Estimated by a model fitted to DFT

According to ML-estimated r2SCAN+rVV10, Cu(111) [Fm-3m] on top of AlTaO4(010) [Pbcn] (remark: this method failed a lab check: work of separation) has an ideal work of separation of 1 J m⁻².
At the ML-estimated r2SCAN+rVV10 level, Fm-3m Al(111) on C2/m NbAs2(20-1) shows an ideal work of separation of 1.8 J m⁻².
According to ML-estimated r2SCAN+rVV10, YPt2(110) [Fd-3m] on top of InTe(110) [Fm-3m] has an ideal work of separation of 1.77 J m⁻².
At the ML-estimated r2SCAN+rVV10 level, Rh(110) [Fm-3m] on top of ZrW2(110) [Fd-3m] shows an ideal work of separation of 6.72 J m⁻².
According to ML-estimated r2SCAN+rVV10, YB6(111) [Pm-3m] on top of Ba2Nb5O9(001) [P4/mmm] has an ideal work of separation of 1.01 J m⁻².
At the ML-estimated r2SCAN+rVV10 level, P63/mmc AuSn(10-10) on P21212 Pd7Se4(110) shows an ideal work of separation of 2.07 J m⁻².
At the ML-estimated r2SCAN+rVV10 level, TiAl(001) [P4/mmm] on top of Si3N4(10-10) [P63/m] (remark: this method failed a lab check: work of separation) shows an ideal work of separation of 4.01 J m⁻².
At the ML-estimated r2SCAN+rVV10 level, RbAgO(110) [I4/mmm] on top of AlN(11-20) [P63mc] shows an ideal work of separation of 0.77 J m⁻².
According to ML-estimated r2SCAN+rVV10, Cu(100) [Fm-3m] on top of LiC(101) [Immm] (remark: this method failed a lab check: work of separation) has an ideal work of separation of 1.07 J m⁻².
According to ML-estimated r2SCAN+rVV10, F-43m AlSb(110) on P-62m CaAgAs(10-10) has an ideal work of separation of 1.13 J m⁻².
According to ML-estimated r2SCAN+rVV10, Fd-3m YNi2(100) on P63/mcm Ti5Si3(10-10) has an ideal work of separation of 3.73 J m⁻².
According to ML-estimated r2SCAN+rVV10, Ni3Si(110) [Pm-3m] on top of Tl2O(0001) [R-3m] (remark: this method failed a lab check: work of separation) has an ideal work of separation of 1.69 J m⁻².
According to ML-estimated r2SCAN+rVV10, NdMg2(100) [Fd-3m] on top of Cu2HgSiTe4(001) [I-42m] (remark: this method failed a lab check: work of separation) has an ideal work of separation of 2.09 J m⁻².
According to ML-estimated r2SCAN+rVV10, TiSi-ended Ti5Si3(10−11) (Mn5Si3 structure) covered by CuAu(101) (remark: this method has passed no lab check, and failed one on pairs that react) has an ideal work of separation of 3.16 J m⁻².
According to ML-estimated r2SCAN+rVV10, YbSi2(11-21) [P6/mmm] on top of In(101) [I4/mmm] has an ideal work of separation of 1.16 J m⁻².
According to ML-estimated r2SCAN+rVV10, HfO2(001) [P42/nmc] on top of NaLuS2(10-14) [R-3m] has an ideal work of separation of 0.68 J m⁻².
At the ML-estimated r2SCAN+rVV10 level, TaSe3(10-1) [P21/m] on top of MgAu(111) [Pm-3m] shows an ideal work of separation of 0.9 J m⁻².
According to ML-estimated r2SCAN+rVV10, ZrN(100) [Fm-3m] on top of Hf3AlN(001) [Cmcm] has an ideal work of separation of 2.57 J m⁻².
At the ML-estimated r2SCAN+rVV10 level, Hf(0001) [P63/mmc] on top of PtTe(0001) [R-3m] shows an ideal work of separation of 2.32 J m⁻².
At the ML-estimated r2SCAN+rVV10 level, Nb5Se4(100) [I4/m] on top of LaSn3(110) [Pm-3m] shows an ideal work of separation of 0.93 J m⁻².
According to ML-estimated r2SCAN+rVV10, Cmcm CaTi2O4(001) on I4/mcm Nb5Ge3(110) has an ideal work of separation of 2.56 J m⁻².
According to ML-estimated r2SCAN+rVV10, HgIn(01-12) [R-3m] on top of PtSi(100) [Pnma] has an ideal work of separation of 1.94 J m⁻².
At the ML-estimated r2SCAN+rVV10 level, Ag(100) [Fm-3m] on top of CuAl(10-1) [C2/m] shows an ideal work of separation of 2.11 J m⁻².
At the ML-estimated r2SCAN+rVV10 level, HoRh(100) [Pm-3m] on top of CaGeN2(001) [I-42d] (remark: this method failed a lab check: work of separation) shows an ideal work of separation of 2.75 J m⁻².